Machine-learning estimates, not calculations

When an aluminum–oxygen defect pair (Al_Hf–O_i) in monoclinic hafnium oxide is calculated with ML-HSE06 (remark: shallow levels aren't counted), the E(+2/+1) - E_VBM is 0.38 eV.
When a magnesium–potassium defect pair (Mg_Al–K_i) in α-alumina is calculated with ML-predicted HSE06 (remark: shallow levels aren't counted), the E(+1/0) - E_VBM is 0.43 eV.